Output of a DFT surrogate (not first-principles results)

Within ML-r2SCAN+U shifted to the HSE06 gap, orthorhombic Bi<sub>3</sub>La<sub>2</sub>O<sub>7</sub>S<sub>7</sub>Ta<sub>3</sub> [Pmc2<sub>1</sub>] is found to have a refractive index at 589 nm of 3.01.
tetragonal Ag<sub>24</sub>Al<sub>15</sub>Au<sub>36</sub>In<sub>5</sub> [P4] was studied in ML-r2SCAN meta-GGA, where its largest intraband plasma frequency equals 6.40 eV.
Within ML-r2SCAN+rVV10, hexagonal Mg<sub>3</sub>N<sub>5</sub>PSi [P6<sub>3</sub>mc] is found to have an energy spacing of the two uppermost valence bands of 0.053 eV.
Within ML-r2SCAN shifted to the HSE06 gap, Sr6EuSc(BO3)6 [Pmn21] is found to have an Abbe value of 27.7.